Surrogate-model predictions

monoclinic zirconia [P21/c], W(Zr)–Mg(Zr) | ML-predicted HSE | E_b (Mg(Zr)²⁻ + W(Zr)¹⁻ ⇌ (Mg(Zr)-W(Zr))³⁻, energy released on pairing) -0.25 eV
InGaZnO4 [P2/m], Ge on Zn's site next to Se on O's site, an ordered alloy | ML-predicted HSE | E_b (Ge(Zn)²⁺ + Se(O)²⁺ ⇌ (Ge(Zn)-Se(O))⁴⁺, energy released on pairing) -1.41 eV